IrAlTaO6 (P42nm) was studied in ML-r²SCAN, where its hole mass equals 2.87 m_e.
Mg3BaO4 (Pmn21, #31) was studied in ML-r²SCAN, where its electronic permittivity equals 3.12.
SrMg6MnO8 (P4/mmm, #123) was studied in ML-r2SCAN+U and HSE06, where its static permittivity equals 18.4.
Within ML-r2SCAN+rVV10, CaAg2Sn2Br8 (C2/c, #15) is found to have a static permittivity of 18.8.
Within ML-r2SCAN+rVV10, KTlCdBr4 (P21/m, #11) (remark: without LO-TO splitting) is found to have a top optical phonon of 199 cm⁻¹.
F-43m CdTe(110) on R-3m B6As(10-11) was studied in ML-r2SCAN+rVV10 with HSE06 band edges, where its valence offset (film less substrate) equals 0.59 eV.
Within ML-G0W0 with spin-orbit coupling, AgBTe2 (I-42d) is found to have a predicted band gap of 1.83 eV.
K2Na3SiAs3 (Pnma, #62) was studied in ML-r2SCAN+rVV10, where its hole mass equals 1.41 m_e.
Within ML-r²SCAN, Sm2Ag2GeP (Aem2, #39) is found to have a bulk modulus of 89 GPa.
Within ML-r²SCAN, Ni8Pt2Ge (C2/m, #12) is found to have a shear modulus of 80 GPa.
Within ML-r²SCAN, Ru2MnAl (P4/mmm) is found to have a predicted band gap of 0.00 eV.
A native Ag interstitial (Ag_i) in AgGaS2 (I-42d, #122) was studied in ML-HSE06 (remark: further charges may be stable), where its transition level above valence band (+1/0) equals 2.26 eV.